Calculated results with some random noise added

Within approximate HSE06, a Sn–Sn defect pair (Sn_Si–Sn_Si) in alpha-quartz silica (P3221) is found to have a binding energy Eb ((Sn_Si-Sn_Si)[−] formed from Sn_Si[−] + Sn_Si[0], positive means attraction) of 0.69 eV.

A Si–In defect pair (Si_Hf–In_Hf) in monoclinic hafnia was studied in approximate HSE06 (remark: the host may rearrange around In_Hf–Si_Hf(+2); the host may rearrange around In_Hf(+1)), where its binding energy Eb ((In_Hf-Si_Hf)[2+] formed from In_Hf[+] + Si_Hf[+], positive means attraction) equals 0.51 eV.